Machine-learning estimates, not calculations

{"compound": "film of monoclinic MoO2(10-1) on α-B6O(0001)", "method": "ML-r²SCAN+rVV10", "remark": "this method failed a lab check: work of separation", "work of separation [J/m²]": 4.1}
{"compound": "Pm-3n V3Ge(111) on P63/mmc K3P(10-10)", "method": "ML-r²SCAN+rVV10", "remark": "this method failed a lab check: work of separation", "work of separation [J/m²]": 1}
{"compound": "film of cubic Si(100) on orthorhombic BaCu2S2(001)", "method": "ML-r²SCAN+rVV10", "work of separation [J/m²]": 1.8}
{"compound": "film of cubic TmAu(111) on TiSi2(010) [Fddd]", "method": "ML-r²SCAN+rVV10", "work of separation [J/m²]": 3.1}
{"compound": "C2/m NbTe2(10-1) on R-3m BaTiF6(10-10)", "method": "ML-r²SCAN+rVV10", "remark": "this method failed a lab check: work of separation", "work of separation [J/m²]": 0.2}
{"compound": "P3221 SiO2(10-11) on Pm-3m SrZrO3(110)", "method": "ML-r²SCAN+rVV10", "work of separation [J/m²]": 2.4}
{"compound": "film of cubic TiRu(110) on 4H-CdBr2(0001) [4H polytype]", "method": "ML-r²SCAN+rVV10", "remark": "this method failed a lab check: work of separation", "work of separation [J/m²]": 0.5}
{"compound": "film of monoclinic In2Ge2O7(110) on cubic Ag2O(110)", "method": "ML-r²SCAN+rVV10", "work of separation [J/m²]": 1}
{"compound": "film of body-centered cubic Ta(100) on tetragonal Dy2O2Te(103)", "method": "ML-r²SCAN+rVV10", "remark": "this method failed a lab check: work of separation", "work of separation [J/m²]": 2.1}
{"compound": "CoAl(110) on LiTaO3(11−20) (lithium niobate structure)", "method": "ML-r²SCAN+rVV10", "remark": "this method failed a lab check: a work of adhesion's change between two substrates", "work of separation [J/m²]": 1.4}
{"compound": "film of ilmenite-type CaSnO3(01-12) on orthorhombic BaMgF4(010)", "method": "ML-r²SCAN+rVV10", "work of separation [J/m²]": 0.9}
{"compound": "film of cubic NiMnSb(110) on cubic KMgF3(100)", "method": "ML-r²SCAN+rVV10", "remark": "this method failed a lab check: work of separation", "work of separation [J/m²]": 0.6}